Estimates, from a fitted model

For each compound: ML-estimated band gap E_g [eV]; ML-estimated bulk modulus [GPa]
GaS0.81Se0.19 is 2.5 34
W0.98Mo0.02S2 is 2.1 57
SnS0.16Se0.84 is 0.9 34
ZnCr2Te0.82Se3.18 is 1.1 70
In0.2Tm0.8Ag3Te3 is 0.68 43
K2RbI3 is 5.7 12
CaZn0.15Cu2.85Ti4O12 is 1.7 210
K3Sb2I9 is 2.0 13
Cs7MnPd3I3Cl18 is 1.6 14
Mg2WSeO7 [P21] is 4.5 61
LiNi0.05Mg0.95AsO4 is 5.1 90
ZnIn2Se2.98Te1.02 is 1.7 36
CuI1.7Cl0.3 is 1.5 17
La2Sn2Se7 is 0.9 52
K3YIn4O9 is 3.5 100
LaVCeCoO6 is 0.71 150